Rough figures, taken from calculations and perturbed at random

formula	space group	case	method	binding energy (positive if they attract) (between neutral defects) [eV]
monoclinic HfO2	P21/c	interstitial Cu atom in the first coordination shell of substitutional N on the O site	approximate HSE06	4.35